Output of a DFT surrogate for known or invented materials.

Formula & Space group & Case & Functional & Remark & Result \\
\hline
BiZn$_2$Ti$_4$MgSb(101) surface & P2$_1$/m & - & ML-r²SCAN & - & work function φ 3.90 eV \\
Ni$_2$Ca$_2$Te$_5$ & Pbam & neutral missing Te atom (VTe), Te-rich & ML-r²SCAN & - & defect formation enthalpy ΔH$_f$ 0.99 eV \\
FeMn$_4$Ti & C2/m & - & ML-r²SCAN & - & plasma energy 2.37 eV \\
amorphous Ti73Sc27 oxide & - & - & ML-r²SCAN+rVV10 & a learned potential made the glass & Young's modulus 128 GPa \\
Cu$_3$BeMg$_2$S$_6$ & Fdd2 & - & ML-G0W0 with spin-orbit coupling & - & predicted VBM–CBM gap 0.78 eV \\
ScF$_3$(110)/Ca$_2$Pt$_3$O$_8$(0001) heterostructure & - & - & ML-r²SCAN+rVV10 with HSE06 band edges & - & valence-band edge of ScF$_3$ above that of Ca$_2$Pt$_3$O$_8$ -5.59 eV \\
N in Al at 650 K & - & - & ML-r²SCAN & - & free energy change per solute atom on segregation from the bulk to grain boundaries -0.34 eV \\
Ge$_6$Hf$_7$O$_{26}$ & P2$_1$ & - & ML-HSE06, on the structure from r²SCAN & - & optical dielectric constant ε$_∞$ calculated with HSE06 3.67 \\
Pd$_2$CaSi$_2$(103) surface & I4/mmm & - & ML-r²SCAN & - & surface energy 1.11 J/m2 \\
Pb$_6$Pd$_8$Co$_3$Al$_{39}$(110) surface & Fm-3m & - & ML-RPBE & - & ΔE_H (RPBE) -0.29 eV \\
lead tetroxide & P-42$_1$c & interstitial O (O$_{\mathrm{i}}$), in the growth regime where the defect forms most readily & ML-r²SCAN with HSE06 band edges & further charges may be stable & formation energy with the Fermi level at midgap 1.25 eV \\
SrAgGa2Ge & Imm2 & - & ML-r²SCAN & - & predicted VBM–CBM gap 0.00 eV \\
Ca$_3$SnO(100)/GaAs(110) heterostructure & - & - & ML-r²SCAN+rVV10 with HSE06 band edges & - & valence-band edge of Ca$_3$SnO above that of GaAs 1.31 eV \\
Y3Sn4In7 & C2/m & - & ML-r²SCAN & - & heat of formation -0.33 eV atom⁻¹ \\
ScPtMg2 & I4/mmm & - & ML-r²SCAN & - & bulk modulus 79 GPa \\
glassy Al$_2$O$_3$-B$_2$O$_3$ (molar ratio 66:34) & - & - & ML-r²SCAN+rVV10 & a learned potential made the glass & Young's modulus 119 GPa \\